## InTe2 [No. 12], (001) surface
ML-r2SCAN+rVV10 results
surface energy σ: 0.2 J m⁻²

## AuCu6Zn [I4/mmm], (112) surface
ML-DFT-r2SCAN results
surface energy σ: 1.4 J m⁻²

## As2Te5 [No. 12], (001) surface
ML-r2SCAN+rVV10 results
surface energy σ: 0.2 J m⁻²

## InSr2SbO6 [No. 14], (10-1) surface
ML-DFT-r2SCAN results
surface energy σ: 1.4 J m⁻²

## MnZnTe2 [No. 122], (103) surface
ML-DFT-r2SCAN results
surface energy σ: 0.4 J m⁻²

## SnGa3Pt12 [No. 123], (111) surface
ML-DFT-r2SCAN results
surface energy σ: 1.7 J m⁻²

## Nb3Sc10Zr2Hf5 [No. 123], (001) surface
ML-DFT-r2SCAN results
surface energy σ: 1.3 J m⁻²

## Au2PdY8 [No. 12], (13-1) surface
ML-DFT-r2SCAN results
surface energy σ: 1.1 J m⁻²

## ThCu2Te3 [No. 12], (132) surface
ML-DFT-r2SCAN results
surface energy σ: 0.3 J m⁻²

## AlZnNSF6 [No. 12], (001) surface
ML-DFT-r2SCAN results
surface energy σ: 0.3 J m⁻²

## Ta2Fe6C [Cmmm], (131) surface
ML-DFT-r2SCAN results
surface energy σ: 2.6 J m⁻²

## Ba3Tb2Zr3Al2Bi6Os6 [C2], (11-1) surface
ML-DFT-r2SCAN results
surface energy σ: 1.0 J m⁻²